Estimated by a model fitted to DFT

Formula; Symmetry; Case; Method; Result
4H-SiC; -; extra, interstitial C atom beside F substituting for Si; ML-HSE06; reaction energy gain for F_Si(0) + C_i(0) → F_Si–C_i(0) 4.8 eV
monoclinic HfO2; P21/c; interstitial Cu next to interstitial vanadium (V, which isn't a vacancy); ML-predicted DFT-HSE06; pair binding energy (Cuᵢ (q = +1) + vanadiumᵢ (q = +1) → (Cuᵢ–vanadiumᵢ) (q = +2), positive if bound) 0.23 eV